# A fitted model's guesses for real and hypothetical materials (not simulated directly)

Calculations on Dy2GeO5 (Pnma, orthorhombic) (at a temperature of 300 K) with ML-r²SCAN yield a lattice thermal conductivity of 8 W/m-K. Calculations on TiFe3Bi3BaO12 (R3, rhombohedral) (at a temperature of 300 K) with ML-r2SCAN+U yield a lattice thermal conductivity of 2.0 W/m-K. With ML-r2SCAN+rVV10, we obtain for CdLaCsSe3 (Cmcm, orthorhombic) (at a temperature of 300 K) a lattice thermal conductivity of 1.1 W/m-K. Calculations on Hg2La2GeO7 (P-421m, tetragonal) (at a temperature of 300 K) with ML-r²SCAN yield a lattice thermal conductivity of 1.4 W/m-K. With ML-r²SCAN, we obtain for VTi4Mg3O12 (P31m, trigonal) (at a temperature of 300 K) a lattice thermal conductivity of 10 W/m-K. With ML-r2SCAN+U, we obtain for Y2MnVRu2O12 (P42/nnm) (at 300 K) a lattice thermal conductivity of 4 W/m-K. With ML-r2SCAN+rVV10, we obtain for CsBaAs4 (Pm, monoclinic) (at a temperature of 300 K) a lattice thermal conductivity of 0.7 W/m-K. Calculations on alpha-Ca2P2O7 (at a temperature of 300 K) with ML-r²SCAN yield a lattice thermal conductivity of 1.3 W/m-K.